All results below come from a machine-learned surrogate that estimates what the named method would give; none is a calculation or measurement. Some random noise has been added.

For Nb on Ge's site next to interstitial B in diamond-cubic Ge (Fd-3m), the ML-predicted HSE06 hybrid DFT E_bind (positive if bound) for neutral pair from neutral constituents is 1.56 eV.
With the ML-predicted HSE06 hybrid DFT functional, the binding energy (positive if they attract) (between neutral defects) for As on Si's site next to Sb on Ge's site in zinc-blende SiGe (F-43m, an ordered alloy) works out to about 0.2 eV.
The ML-predicted HSE06 hybrid DFT functional places the binding energy (positive if they attract) (between neutral defects) for F on Ge's site next to Nb on Si's site in zinc-blende SiGe (F-43m, an ordered alloy) at about 2.6 eV.
Entry for the Cu_Ge–Vac_Ge center in germanium: ML-predicted HSE06 hybrid DFT binding energy (positive if they attract) (between neutral defects) = 0.66 eV.
The ML-predicted HSE06 hybrid DFT result for the Eb for neutral defects (positive = bound) of a pair made of a hydrogen interstitial and silicon-site calcium (H_i–Ca_Si) in zinc blende Si0.5Ge0.5 (No. 216, an ordered alloy) is 2.5 eV.
Within ML-predicted HSE06 hybrid DFT, the binding energy of the added interstitial for the defect in diamond-cubic germanium made by adding a single Cr interstitial to the Be4V cluster (remark: all defects neutral) comes to 1.7 eV.
The ML-predicted HSE06 hybrid DFT value of the binding energy (positive if they attract) (between neutral defects) for a complex of Se incorporated on the Ge sublattice and interstitial Pt in zinc-blende Si₀.₅Ge₀.₅ (chemically ordered alloy) is 1.2 eV.
ML-predicted HSE06 hybrid DFT | the complex formed by S on a lattice site and the Ni interstitial in Si | association energy (neutral defects, energy released on pairing) | 0.82 eV
Our ML-predicted HSE06 hybrid DFT estimate of the attachment energy (one extra neutral interstitial joining a neutral cluster, positive if bound) for the defect in diamond-cubic germanium made by adding C at an interstitial site to the Ga2V cluster is 5.0 eV.
The ML-predicted HSE06 hybrid DFT functional places the binding energy Eb (neutral defects, energy cost of separating the pair) for interstitial F next to interstitial Nb in zinc-blende SiGe (F-43m, an ordered alloy) at about 1.55 eV.
Using ML-predicted HSE06 hybrid DFT, we find that the E_b for neutral defects (positive means attraction) for Cuᵢ-Scᵢ in zinc-blende SiGe (an ordered alloy) is about 0.8 eV.
Estimated association energy (neutral defects, positive = bound) for a pair made of chromium at a substitutional site and chlorine at a substitutional site in Ge (ML-predicted HSE06 hybrid DFT): about 1.9 eV.
For a system consisting of a complex of a Ta interstitial defect and a Cr interstitial defect in diamond-cubic Ge (Fd-3m, No. 227), the ML-predicted HSE06 hybrid DFT E_b (> 0 is attractive) for neutral defects is 2.06 eV.
ML-predicted HSE06 hybrid DFT trap binding energy (last interstitial only, all species neutral, positive if trapped) for diamond cubic Si containing one Cl atom in an interstitial position attached to a monovacancy with one As substituted in its first shell: 3.92 eV.
Entry for a W_{i}-Al_{Ge} pair in α-Ge: ML-predicted HSE06 hybrid DFT pair binding energy for neutral defects (positive = bound) = about 1.5 eV.
